According to ML-r2SCAN+rVV10, antimonene monolayer on a Zn (101̄0) electrode has an unrelaxed W_sep of 0.43 J/m^2.
At the ML-r2SCAN+rVV10 level, GaS monolayer on a HfTe₂ electrode shows an unrelaxed W_sep of 0.22 J/m^2.
At the ML-r2SCAN+rVV10 level, monolayer ZrNCl on IrTe2 shows an unrelaxed W_sep of 0.22 J/m^2.
At the ML-r2SCAN+rVV10 level, GeSe monolayer on a Pd (100) electrode shows an unrelaxed W_sep of 2.93 J/m^2.
At the ML-r2SCAN+rVV10 level, monolayer Sb2Te3 on TiTe2 shows an unrelaxed W_sep of 0.26 J/m^2.
At the ML-r2SCAN+rVV10 level, α-In₂Se₃ monolayer (tetrahedral In down) on a Bi (0001) electrode shows an unrelaxed W_sep of 0.24 J/m^2.
At the ML-r2SCAN+rVV10 level, GaSe monolayer on a Ca₂N electrode shows an unrelaxed W_sep of 1.47 J/m^2.
At the ML-r2SCAN+rVV10 level, MoSi₂N₄ monolayer on a TiTe₂ electrode shows an unrelaxed W_sep of 0.28 J/m^2.
At the ML-r2SCAN+rVV10 level, ZrSe₂ monolayer on a Co (0001) electrode shows an unrelaxed W_sep of 1.23 J/m^2.
According to ML-r2SCAN+rVV10, GaTe monolayer on an In (101) electrode has an unrelaxed W_sep of 0.34 J/m^2.
At the ML-r2SCAN+rVV10 level, monolayer WSSe (S side down) on NiTe2 shows an unrelaxed W_sep of 0.29 J/m^2.
At the ML-r2SCAN+rVV10 level, ZrS₃ monolayer on a Ca₂N electrode shows an unrelaxed W_sep of 3.15 J/m^2.
According to ML-r2SCAN+rVV10, α-In₂Se₃ monolayer (tetrahedral In down) on a NbN (100) electrode has an unrelaxed W_sep of 1.47 J/m^2.
At the ML-r2SCAN+rVV10 level, monolayer α-In2Se3 (tetrahedral In down) on As(0001) shows an unrelaxed W_sep of 0.23 J/m^2.
At the ML-r2SCAN+rVV10 level, monolayer MoSSe (Se side down) on Fe(110) shows an unrelaxed W_sep of 1.38 J/m^2.
According to ML-r2SCAN+rVV10, monolayer HfSe2 on Ir(110) has an unrelaxed W_sep of 1.63 J/m^2.
According to ML-r2SCAN+rVV10, monolayer phosphorene on Ru(10-10) has an unrelaxed W_sep of 5.21 J/m^2.
At the ML-r2SCAN+rVV10 level, TiS₃ monolayer on a VSe₂ electrode shows an unrelaxed W_sep of 0.31 J/m^2.
At the ML-r2SCAN+rVV10 level, monolayer TiS3 on TiTe2 shows an unrelaxed W_sep of 0.29 J/m^2.
At the ML-r2SCAN+rVV10 level, BiOBr monolayer on a Fe (110) electrode shows an unrelaxed W_sep of 0.62 J/m^2.
According to ML-r2SCAN+rVV10, phosphorene monolayer on a NbSe₂ electrode has an unrelaxed W_sep of 0.31 J/m^2.
At the ML-r2SCAN+rVV10 level, monolayer arsenene on Ta(111) shows an unrelaxed W_sep of 5.83 J/m^2.
According to ML-r2SCAN+rVV10, MoSi₂N₄ monolayer on a NiSi₂ (111) electrode has an unrelaxed W_sep of 0.31 J/m^2.
According to ML-r2SCAN+rVV10, monolayer InSe on Zn(0001) has an unrelaxed W_sep of 0.35 J/m^2.